Estimated by a model fitted to DFT

I41md NbAs(001) on F-43m CdS(110) was studied in ML-r2SCAN+rVV10 (remark: this method failed a lab check: work of separation), where its work of separation (WoS) equals 2.32 J m-2. Pm3̄m Na₃OCl(100) with an I4/mmm MoSi₂(001) overlayer was studied in ML-r2SCAN+rVV10 (remark: this method failed a lab check: work of separation), where its work of separation (WoS) equals 2.6 J m-2. Pnma YCuS₂(001) with a F4̄3m ZnS(111)B overlayer was studied in ML-r2SCAN+rVV10, where its work of separation (WoS) equals 0.58 J m-2. Within ML-r2SCAN+rVV10, Pm3̄m TmTl(100) with a P6₃/mmc La(0001) overlayer is found to have a work of separation (WoS) of 2.35 J m-2. F4̄3m GaSb(100) with an I4̄2d MgSiAs₂(101) overlayer was studied in ML-r2SCAN+rVV10, where its work of separation (WoS) equals 1.19 J m-2. I4/mmm NbPd₃(112) with a Pm3̄m MgAg(111) overlayer was studied in ML-r2SCAN+rVV10, where its work of separation (WoS) equals 2.68 J m-2. Fm3̄m Al(100) with an I4/m Nb₄N₅(100) overlayer was studied in ML-r2SCAN+rVV10, where its work of separation (WoS) equals 1.95 J m-2. Within ML-r2SCAN+rVV10, Cmcm LaRh(010) on I4/mmm Ba2SnO4(001) (remark: this method failed a lab check: work of separation) is found to have a work of separation (WoS) of 1.55 J m-2. Au(001) on a WSi₂(001) substrate was studied in ML-r2SCAN+rVV10 (remark: this method has passed no lab check, and failed one on pairs that react), where its interfacial cleavage energy equals 2.88 J m-2. P4/mmm TaRu(101) with an Im3̄m W(100) overlayer was studied in ML-r2SCAN+rVV10, where its work of separation (WoS) equals 5.3 J m-2. P6₃/mmc Ru₂B₃(101̄0) with a P6₃/mcm Y₅Si₃(101̄0) overlayer was studied in ML-r2SCAN+rVV10, where its work of separation (WoS) equals 3.74 J m-2. Within ML-r2SCAN+rVV10, P3̄m1 PdTe₂(0001) with a P6₃/mmc Cd(0001) overlayer is found to have a work of separation (WoS) of 0.79 J m-2. Within ML-r2SCAN+rVV10, P3̄m1 Tm₂O₂S(0001) with a Cmcm ZrSi₂(001) overlayer (remark: this method failed a lab check: work of separation) is found to have a work of separation (WoS) of 1.59 J m-2. Within ML-r2SCAN+rVV10, I4/mcm V₅Si₃(101) with an Im3̄m Nb(110) overlayer is found to have a work of separation (WoS) of 4.36 J m-2. Im3̄m Ir₃Ge₇(100) with a Pnnm CuSe₂(101) overlayer was studied in ML-r2SCAN+rVV10, where its work of separation (WoS) equals 1.1 J m-2. P6̄m2 NbN(101̄2) with a R3̄m LiPb(011̄2) overlayer was studied in ML-r2SCAN+rVV10, where its work of separation (WoS) equals 2.15 J m-2. Within ML-r2SCAN+rVV10, P3̄m1 Nd₂O₃(0001) with a P6̄2m Pd₂Si(0001) overlayer (remark: this method failed a lab check: work of separation) is found to have a work of separation (WoS) of 1.35 J m-2. Al(111) on Ti-ended Ti5Si3(10−11) (Mn5Si3 structure) was studied in ML-r2SCAN+rVV10 (remark: this method has passed no lab check, and failed one on pairs that react), where its interfacial cleavage energy equals 2.97 J m-2. Within ML-r2SCAN+rVV10, P21/c Pt5Se4(001) on Pm-3m ScRh3(111) is found to have a work of separation (WoS) of 2.47 J m-2. Within ML-r2SCAN+rVV10, Pnma Ir3Si4(100) on P4/nmm SmSF(001) (remark: this method failed a lab check: work of separation) is found to have a work of separation (WoS) of 1.27 J m-2. Pnma TiB(210) with a P4/mmm NbIr(110) overlayer was studied in ML-r2SCAN+rVV10, where its work of separation (WoS) equals 4.95 J m-2. Within ML-r2SCAN+rVV10, Pnnm InS(010) with a Fm3̄m Ca(111) overlayer (remark: this method failed a lab check: work of separation) is found to have a work of separation (WoS) of 2.45 J m-2. Within ML-r2SCAN+rVV10, P6̄m2 TaN(101̄1) with a P6₃/mmc Ti₃SiC₂(0001) overlayer is found to have a work of separation (WoS) of 4.06 J m-2. Within ML-r2SCAN+rVV10, I4̄ BAsO₄(100) with a P4/mbm Nb₃B₂(110) overlayer (remark: this method failed a lab check: work of separation) is found to have a work of separation (WoS) of 4.12 J m-2. Within ML-r2SCAN+rVV10, Pmc2₁ ScAlN₂(010) [wurtzite (10-10)] with a Pm3̄m HoMg(100) overlayer (remark: this method failed a lab check: work of separation) is found to have a work of separation (WoS) of 2.4 J m-2. Pmc21 AlGaN2(010) [wurtzite (10-10)] on R-3m KPrS2(0001) was studied in ML-r2SCAN+rVV10, where its work of separation (WoS) equals 0.42 J m-2. Within ML-r2SCAN+rVV10, Pt(001) on Nb2O5(100) (B-type pentoxide structure) (remark: this method failed a lab check: a work of adhesion's change between two substrates) is found to have an interfacial cleavage energy of 1.24 J m-2. Within ML-r2SCAN+rVV10, P4/nmm LaOCl(001) with a P6₃/mmc PdTe(101̄0) overlayer (remark: this method failed a lab check: work of separation) is found to have a work of separation (WoS) of 0.27 J m-2. Fm3̄m ThN(100) with a P6/mmm YCu₅(101̄0) overlayer was studied in ML-r2SCAN+rVV10, where its work of separation (WoS) equals 2.31 J m-2. Within ML-r2SCAN+rVV10, Pnnm CaBr₂(100) with an I4/m Nb₅Se₄(110) overlayer (remark: this method failed a lab check: work of separation) is found to have a work of separation (WoS) of 0.55 J m-2. Within ML-r2SCAN+rVV10, I4/mmm TiGa3(001) on Pnma Ni2Si(001) is found to have a work of separation (WoS) of 3.45 J m-2. Within ML-r2SCAN+rVV10, Pm3̄m HfRu(111) with a Pm3̄m ZrRh₃(110) overlayer is found to have a work of separation (WoS) of 5.09 J m-2.